AgZn on 3C-SiC(001) by ML-r2SCAN meta-GGA → interface energy 1.7 J/m²